Machine-learning estimates, not calculations

{"formula": "2H-WSe2", "sg": "P63/mmc", "case": "Ti on W's site next to interstitial Ni", "xc": "estimated HSE06", "association energy (isolated defects minus complex) for (Ti_W-Ni_i)^{0} from Ti_W^{-1} + Ni_i^{+1} [eV]": 0.79}
{"formula": "diamond-cubic Ge", "sg": "Fd-3m", "case": "Ga on Ge's site next to Zn on Ge's site", "xc": "ML-HSE06", "association energy (isolated defects minus complex) for (Ga_Ge-Zn_Ge)^{-2} from Ga_Ge^{-1} + Zn_Ge^{-2} + h⁺ [eV]": -0.38}
{"formula": "zincite (ZnO)", "case": "niobium substituting for zinc next to a vacant oxygen site", "xc": "ML-estimated HSE06", "remark": "shallow levels aren't counted", "transition level ε(+1/+2) measured from the VBM [eV]": 1.92}
{"formula": "wurtzite AlN", "sg": "P63mc", "case": "As on N's site next to Se on N's site", "xc": "ML-HSE06", "association energy (isolated defects minus complex) for (As_N-Se_N)^{+1} from As_N^{0} + Se_N^{+1} [eV]": 0.03}
{"formula": "zircon-type HfSiO4", "case": "sulfur substituting for oxygen next to fluorine at an interstitial site", "xc": "ML-estimated HSE06", "remark": "shallow levels aren't counted", "transition level ε(+1/+2) measured from the VBM [eV]": 1.56}
{"formula": "β-Si3N4", "case": "carbon substituting for nitrogen next to niobium substituting for silicon", "xc": "ML-estimated HSE06", "remark": "shallow levels aren't counted", "transition level ε(+1/+2) measured from the VBM [eV]": 0.44}
{"formula": "BN", "sg": "F-43m", "case": "K on B's site next to Si on N's site", "xc": "surrogate HSE06", "remark": "shallow levels aren't counted", "transition level ε(-1/0) measured from the VBM [eV]": 2.85}
{"formula": "monoclinic HfO2", "case": "boron substituting for hafnium next to tellurium substituting for oxygen", "xc": "ML-HSE06", "remark": "shallow levels aren't counted", "transition level ε(+5/+7) measured down from the CBM [eV]": 5}
{"formula": "α-GaN", "case": "aluminum substituting for gallium next to sodium at an interstitial site", "xc": "ML-estimated HSE06", "association energy (isolated defects minus complex) for neutral defects [eV]": 0}
{"formula": "cubic diamond (C)", "case": "substitutional tin dopant next to a substitutional zinc dopant", "xc": "ML-estimated HSE06", "association energy (isolated defects minus complex) for neutral defects [eV]": 3.9}
{"formula": "zinc-blende ZnSe", "case": "Cr_i diffusion, singly positive", "xc": "estimated HSE06", "migration barrier [eV]": 0.51}
{"formula": "zinc-blende Si0.5Ge0.5", "case": "strontium substituting for germanium next to a vacant germanium site, an ordered alloy", "xc": "estimated HSE06", "remark": "shallow levels aren't counted", "transition level ε(-2/-1) measured from the VBM [eV]": 0.83}
{"formula": "zinc-blende GaP", "case": "Lu_i diffusion, triply positive", "xc": "surrogate r2SCAN", "migration barrier [eV]": 1.96}
{"formula": "diamond cubic Si", "sg": "Fd-3m, cubic", "case": "substitutional platinum dopant next to chlorine at an interstitial site", "xc": "estimated HSE06", "remark": "shallow levels aren't counted", "transition level ε(0/+1) measured from the VBM [eV]": 0.58}
{"formula": "Si2N2O", "sg": "Cmc21", "case": "Ga on N's site next to interstitial Li", "xc": "estimated HSE06", "association energy (isolated defects minus complex) for neutral defects [eV]": 3.24}
{"formula": "tetragonal GeO2", "case": "molybdenum substituting for germanium next to nickel at an interstitial site", "xc": "surrogate HSE06", "remark": "shallow levels aren't counted", "transition level ε(+2/+3) measured from the VBM [eV]": 1.49}